Machine-learning estimates, not calculations

hexagonal NiAs(10-11) with a hcp Er(0001) overlayer was studied in estimated r2SCAN+rVV10, where its work of separation equals 3.85 J/m².
Within estimated r2SCAN+rVV10, Mo(110) on CeO2(110) (fluorite structure) (remark: this method failed a lab check: a work of adhesion's change between two substrates) is found to have a work of separation of 2.27 J/m².